Estimates, from a fitted model

Columns: ML-estimated bulk modulus K [GPa]; ML-estimated room-temperature thermal conductivity [W/(cm K)]; ML-estimated volume per atom [Å³]
NaLa(Te2O5)2, 41.1 0.010 16.49
P2S8SrV (C2/m, #12), 28.7 0.012 22.8
Mg0.974Al0.026 (P63/mmc, #194), 35.9 1.0 23.1
Mg3Sb0.4975As0.4975Bi0.995Te0.01, 45.5 0.012 25.8
Ba0.96Sr0.04SnO3 (Pm-3m, #221), 171 0.08 13.88
MnZnBi, 43.2 0.036 21.8
RuFeP, 221 0.060 11.90
Ba2RhF7, 53 0.014 15.47
YbTe0.98Se0.02, 45.7 0.021 32.0
FeAlNi2, 158 0.57 11.94
Sr2Pd3S2, 73 0.15 21.0
NaIO2, 30.1 0.017 17.27
LaPdO2, 123 0.050 15.17
Zn2PbO4, 155 0.043 12.26
Fe(ReTe4)2, 38.6 0.013 26.9
Nd2Sn2S7, 73 0.011 22.1
Ti3Ge3Pt4, 186 0.022 15.52
CrSeO4 (Cmcm, #63), 64 0.053 12.21
FeMgF4 (I41md, #109), 97 0.033 11.66
CeFe4Al2Ga6, 116 0.08 15.30
Zr2CTe, 143 0.25 17.94
Cr0.12Fe1.88O3, 204 0.08 10.15
GaAsPbO4, 46.6 0.016 15.67
S2TlAu, 33.1 0.011 23.9